Estimates from a network trained on simulations for possibly hypothetical materials:

- 3C-SiC(100)–CoIn3 interface: ML-r²SCAN with HSE06 band edges (remark: this method failed a lab check) electron Schottky barrier 0.52 eV
- Au3 Ru2 Sc8 Tm1 (P1), neutral point defect V_Au, gold-rich environment: ML-r²SCAN formation enthalpy 2.69 eV
- WSi2 on ZnO(0001): ML-r²SCAN interfacial energy -0.26 J/m²
- amorphous Si80Y17Sr3 oxide: ML-HSE (remark: a learned potential made the glass) predicted gap with tail states 5.89 eV